Machine-learning estimates, not calculations

At the estimated DFT-HSE06 level, an I–Y defect pair (I_O–Y_Sn) in rutile stannic oxide [P42/mnm] shows a binding energy (positive if they attract) (between neutral defects) of 2.95 eV.
According to ML-predicted DFT-r2SCAN, Ti migration by the vacancy mechanism in CdTe [F-43m] (zinc-blende, on Cd's site, paired with a vacancy of Cd, charge 0) has a migration barrier of 1.41 eV.
At the ML-DFT-HSE06 level, a Hf–Te defect pair (Hf_Ti–Te_O) in rutile (titania) (remark: shallow levels aren't counted) shows a transition level above valence band (+2/0) of 1.43 eV.
At the estimated DFT-HSE06 level, Cl on N's site next to interstitial Li in h-BN [P63/mmc] (remark: shallow levels aren't counted) shows a transition level above valence band (+1/-1) of 4.53 eV.